Predictions of a model fitted to DFT for possibly hypothetical materials (not calculations)

Compound, Symmetry, System, Functional, Result
Sn4SiS6, Cc, -, ML-r2SCAN+rVV10 and r2SCAN, largest shear component of the piezoelectric strain tensor 61 pC/N
RbYSnSe4, P21, at T = 300 K, ML-r2SCAN+rVV10, heat-carrier mean free path (median) 14.5 nm
K16LaCe12Bi3S32, R-3m, -, ML-r2SCAN+rVV10 shifted to the HSE06 gap, "n (E ∥ c, λ = 589 nm) 2.11"
YLaN2, R-3m, -, ML-r2SCAN shifted to the HSE06 gap, "n (E ∥ c, λ = 589 nm) 3.07"
Li12Er3ScI24, Cc, -, ML-DFT (r2SCAN), highest polar longitudinal optical phonon frequency 287 1/cm
Sr3Cu2Si4NiAgGe2, P21/m, -, ML-DFT (r2SCAN), stiffness coefficient c13 50 GPa
K2MgGeTe4, I-42m, -, ML-r2SCAN+rVV10, mh* (ab plane) 0.73 m0
CaFeNaAs2, I-4m2, -, ML-DFT (r2SCAN), saturation magnetisation μ_0M_s 0.000 T